{"formula": "aluminum-niobium-zirconium-boron glass (56 at.% Al, 24 at.% Nb, 11 at.% Zr and 9 at.% B)", "xc": "ML-r2SCAN", "remark": "a learned potential made the glass; the modulus is about 15% above a fully relaxed glass's", "elastic modulus (E) [GPa]": 141}
{"formula": "amorphous Al62Si35B3 oxynitride with 13% N", "xc": "ML-r²SCAN+rVV10", "remark": "a learned potential made the glass", "elastic modulus (E) [GPa]": 132}
{"formula": "amorphous Zn-Al-In-O (cation ratio Zn:Al:In = 71:23:6)", "xc": "ML-r²SCAN+rVV10", "remark": "a learned potential made the glass", "elastic modulus (E) [GPa]": 98}
{"formula": "amorphous germanium-antimony-tellurium (6 at.% Ge, 9 at.% Sb and 85 at.% Te)", "xc": "ML-r²SCAN+rVV10", "remark": "a learned potential made the glass", "elastic modulus (E) [GPa]": 19.8}
{"formula": "amorphous La73Hf27 oxide", "xc": "ML-r²SCAN+rVV10", "remark": "a learned potential made the glass", "elastic modulus (E) [GPa]": 90}
{"formula": "amorphous tin-germanium-selenium (11 at.% Sn, 13 at.% Ge and 76 at.% Se)", "xc": "ML-r²SCAN+rVV10", "remark": "a learned potential made the glass", "elastic modulus (E) [GPa]": 15.2}
{"formula": "amorphous indium-silicon-arsenic-sulfur (13 at.% In, 8 at.% Si, 10 at.% As and 69 at.% S)", "xc": "ML-r²SCAN+rVV10", "remark": "a learned potential made the glass", "elastic modulus (E) [GPa]": 18.8}
{"formula": "amorphous Si23.2Ta12.5O38N26.4", "xc": "ML-r²SCAN+rVV10", "remark": "a learned potential made the glass", "elastic modulus (E) [GPa]": 126}
{"formula": "amorphous Bi-Ti-Pb-O (cation ratio Bi:Ti:Pb = 49:37:14)", "xc": "ML-r²SCAN+rVV10", "remark": "a learned potential made the glass", "elastic modulus (E) [GPa]": 57}
{"formula": "amorphous Si27.9Al8.8B3.2O33.1N27.1", "xc": "ML-r²SCAN+rVV10", "remark": "a learned potential made the glass", "elastic modulus (E) [GPa]": 152}
{"formula": "amorphous Al-Si-Ti-La-O (cation ratio Al:Si:Ti:La = 50:34:11:5)", "xc": "ML-r²SCAN+rVV10", "remark": "a learned potential made the glass", "elastic modulus (E) [GPa]": 101}
{"formula": "amorphous Ti56B22Al18Ni4 oxide", "xc": "ML-r²SCAN+rVV10", "remark": "a learned potential made the glass", "elastic modulus (E) [GPa]": 110}